Provenance: each value below was estimated by a machine-learned model emulating the named method, and none was calculated or measured. Some random noise has been added.

Modelling the Cr(110)/N-ended TaN(11-21) (ε-TaN structure) boundary decorated with 8.6 O atoms per square nanometre (remark: not checked against measurements) with estimated r2SCAN, one finds that the relaxed interfacial work of separation is 1.8 J/m².
Using estimated HSE06, we find that the pair binding energy (neutral charge states, negative if unbound) for one Cr atom in an interstitial position with a single Zr atom replacing Si as its nearest neighbour in SiGe (F-43m) is 1.1 eV.
What does estimated r2SCAN give for the interfacial dopant segregation energy of Cu at an interstitial site at an interface site in the NbNi3 (relaxed from COD 1522733)/Si(111) stack (remark: an idealized interface)? -1.8 eV.
When Sb(0001) on LaGaO3(120) (orthorhombic perovskite structure) with an amount of F equivalent to 1.70 ML between them (remark: not checked against measurements) is treated with estimated r2SCAN, the relaxed separation work is about 1.1 J/m².
Question: For an interstitial B atom at the interface of Si(001) with an overlayer of Ta2Si (CuAl2 type) (remark: an idealized interface), what is the minimum segregation energy (interface minus semiconductor interior, at the most favourable site) in estimated r2SCAN? Answer: about -3.7 eV.
The estimated r2SCAN result for the interface segregation energy (lowest-energy interface site minus semiconductor bulk site) of one Nb atom in an interstitial position where amorphous Al2Mg2O5 meets Si(001) (remark: an idealized interface; a learned potential made the glass) is -0.1 eV.
According to estimated HSE06, the pair binding energy (neutral charge states, negative if unbound) for substitutional As on the S site immediately neighbouring C at a site normally held by S in MoS2 (P63/mmc) equals 0.5 eV.
In this work, the neutral binding energy (referenced to the two isolated neutral defects, positive if pairing is favoured) for F at a site normally held by C in the first coordination shell of interstitial Cl in 4H-SiC at the estimated HSE06 level is 6.2 eV.
When TiN(001) on CaF2(110) (fluorite structure) with O at a dose of 6.0e14 cm^-2 trapped beneath the film (remark: not checked against measurements) is treated with estimated r2SCAN, the relaxed work of separation (impurity left on the energetically preferred surface) is about 0.86 J/m².
At the estimated r2SCAN level, the relaxed adhesion energy (work per area to split the interface, minimized over which surface keeps the impurity) for an interface holding Cr at a dose of 4.0e14 cm^-2 between Cd(0001) and B-ended Ta2B(001) (CuAl2 structure) (remark: not checked against measurements) is 2.0 J/m2.
With exchange and correlation described by estimated HSE06, the complex binding energy (sum of the two neutral formation energies minus that of the neutral pair) for a complex of substitutional Cr on the Zn site and N at an interstitial site at nearest-neighbour separation in ZnTe (F-43m) is 3.91 eV.
The table lists the estimated HSE06 binding energy for SiGe containing one Re atom in place of a host Si atom and an interstitial H atom as nearest neighbours (remark: all defects neutral) as 2.3 eV.
For the Mg(0001)/TiB(101) (FeB structure) interface after the addition of H impurities at 9.5e14 cm⁻² (remark: not checked against measurements), the interfacial work of separation (both surfaces relaxed, impurity retained by the one that binds it more strongly) at the estimated r2SCAN level of theory is 0.88 J/m².
The binding energy (energy released when two neutral defects form a neutral pair) obtained with estimated HSE06 for one Ta atom in an interstitial position as a nearest neighbour of the Pd-on-Si substitution in Si3N4 (P63/m) is 9.3 eV.
For an interstitial Li atom next to the Zr_i defect in rutile TiO2, the pair dissociation energy (energy needed to split the neutral pair into isolated neutral defects) expected from estimated HSE06 is 0.09 eV.
